ML estimates for materials that may not exist (not first-principles results):

When Ca5SrTe6 (space group C2/m) is calculated with ML-HSE06, the electronic dielectric constant is 5.71. We ran ML-r2SCAN on melt-quenched amorphous Y–Al–Si–O (15.6 at.% Y, 12.1 at.% Al, 10.2 at.% Si and 62 at.% O) (remark: a learned potential made the glass) and found that its energy of formation is -3.37 eV atom⁻¹. When a Ni contact to Si(111) is calculated with ML-r2SCAN, the interfacial energy is -1.73 J/m². We ran ML-r2SCAN on Lu as a dilute alloying solute in rhenium (space group P63/mmc) and found that its dissolution energy from the elemental solute is 1.87 eV. When the tetragonal SrTiN2(001)/orthorhombic YCuS2(100) interface is calculated with ML-r2SCAN+rVV10 (remark: this method failed a lab check), the work of separation (WoS) is 0.64 J/m². We ran ML-r2SCAN on boron oxyfluoride (space group Cm) (remark: without LO-TO splitting) and found that its ω_max(Γ) is 1481 cm^-1. We ran ML-r2SCAN on neutral v_P in TiVP (space group Pnma) (P-rich) and found that its energy of formation is 4.88 eV. When amorphous In42Zn41Ga17 oxide is calculated with ML-r2SCAN (remark: a learned potential made the glass), the static dielectric constant is 14.2. We ran an ML model of the study of adsorption in HSE06+D4 (starting from r2SCAN's structures) on the (102) surface of La9InSn2 (space group P4/mmm) and found that its energy change on hydrogen adsorption using the HSE06 hybrid functional with Grimme's D4 dispersion is -1.09 eV. When the Y2RhAuP2(010) surface (space group Pmmn) is calculated with ML-r2SCAN, the workfunction is 3.62 eV. We ran ML-r2SCAN on the (001) surface of KPt4Ga4 (space group I422) and found that its workfunction is 3.08 eV. We ran ML-r2SCAN+rVV10 with HSE06 band edges on P-3m1 ZrSe2(0001) on R-3m AgScO2(0001) and found that its valence band offset Ev(ZrSe2) − Ev(AgScO2) is 0.00 eV. We ran ML-r2SCAN+rVV10 with HSE06 band edges on I-42m Cu2CdGeTe4(001) on Pn-3m Cu2O(110) and found that its valence band offset Ev(Cu2CdGeTe4) − Ev(Cu2O) is 0.35 eV. We ran ML-r2SCAN+U on Ta4Ni3HgWO17 (space group P1) and found that its predicted band gap is 2.33 eV. When In0.875Ga0.125As0.4375P0.5625/InAs0.6875P0.3125 on In0.25Al0.75As(001) is calculated with ML-HSE06 + spin-orbit coupling (remark: this method failed a lab check), the conduction band offset Ec(InAs0.6875P0.3125) − Ec(In0.875Ga0.125As0.4375P0.5625) is -0.14 eV. When a bilayer of AuSe is calculated with ML-r2SCAN+rVV10 (remark: this method failed a lab check), the reversible work of separation per unit interface area is 0.400 J/m².